Neural-network predictions (not first-principles results)

We ran ML-DFT (r2SCAN) on MgAg3Bi2Pt6 (space group P1) and found that its incompressibility is 134 GPa.
We ran ML-r²SCAN+rVV10 on amorphous Ta0.66Te0.3Ti0.04O2.33 (remark: a learned potential made the glass) and found that its gravimetric density is 6.77 g/cc.
We ran ML-DFT-PBEsol on MgBeSi (space group P63/mmc) and found that its incompressibility is 75 GPa.
We ran ML-r²SCAN+U+rVV10 and HSE06 on NdBi2I2BrO3 (space group C2/m, No. 12) and found that its static dielectric constant κ is 23.6.
When Sr2BiCuF8 (space group P-1, No. 2) is calculated with ML-hybrid DFT (HSE06), the predicted electronic band gap is 3.86 eV.
When 4H-CdBr2(0001) [4H polytype] on a cubic ScPtSb(110) substrate is calculated with ML-r²SCAN+rVV10 with HSE06 band edges, the barrier height for holes going from the film to the substrate is -3.94 eV.
When amorphous In0.41S0.37P0.22 is calculated with ML-r²SCAN with HSE06's shift (remark: a learned potential made the glass; this method failed a lab check), the predicted Tauc bandgap E_g is 1.26 eV.
We ran ML-DFT (r2SCAN) on RaSi(AsO3)2 (space group R-3, No. 148) and found that its m_e* is 1.40 m_e.
We ran ML-r²SCAN+rVV10 on amorphous Zr56Ge44 oxide (remark: a learned potential made the glass) and found that its gravimetric density is 4.92 g/cc.
We ran ML-r²SCAN+rVV10 on C8H13NO3 (space group P-1, No. 2) and found that its m_e* is 6.3 m_e.
We ran ML-r²SCAN+rVV10 on Fr2OsF6 (space group P-3m1, No. 164) and found that its predicted electronic band gap is 0.72 eV.
We ran ML-DFT (r2SCAN) on the (201) surface of Hf4NbC4N (space group C2/m) and found that its WF is 3.28 eV.
We ran ML-DFT (r2SCAN) on Sc6S5 (space group C2/m) and found that its incompressibility is 94 GPa.
We ran ML-DFT (r2SCAN) on Hf2N (space group P63mc, No. 186) and found that its incompressibility is 183 GPa.
When the (100) surface of KBiO(SeO4) (space group P-1) is calculated with ML-DFT (r2SCAN), the E_surf is 0.25 J m⁻².
When amorphous Ba56Hf44 oxide is calculated with ML-r²SCAN with HSE06's shift (remark: a learned potential made the glass; this method failed a lab check), the predicted Tauc bandgap E_g is 4.95 eV.
When YPdInGa4 (space group P4/mmm) is calculated with ML-DFT (r2SCAN), the incompressibility is 83 GPa.
We ran ML-r²SCAN+D3 on amorphous S0.58Sb0.22Ge0.2 (remark: a learned potential made the glass) and found that its predicted E_g excluding tail states is 1.91 eV.
We ran ML-r²SCAN+rVV10 on Sc2TaO3 (space group P-31m, No. 162) and found that its enthalpy of formation is -2.94 eV/atom.
When MoHg2AlS4 (space group I-4, No. 82) is calculated with ML-r²SCAN, quasi-harmonic to first order, the mean linear thermal expansion coefficient at room temperature from r2SCAN is 7.2 10⁻⁶/K.
We ran ML-r²SCAN+rVV10 with HSE06 band edges on Immm CsO(011) on P2/c ScTaO4(010) and found that its barrier height for holes going from the film to the substrate is 4.44 eV.
We ran ML-DFT (r2SCAN) on Cr in Ti at 600 K and found that its free energy of grain boundary segregation is -0.19 eV.
When a carbon-for-phosphorus substitution in MgP2 (space group P43212, No. 96) is calculated with ML-r²SCAN with HSE06 band edges (remark: further charges may be stable), the transition level ε(0/-1) measured from the VBM is 1.02 eV.
When the InAs/In0.375Ga0.625As0.0625Sb0.9375 interface (substrate: Ge(110)) is calculated with ML-HSE06 + spin-orbit coupling (remark: this method failed a lab check), the barrier height for holes going from the first layer to the second layer is -0.84 eV.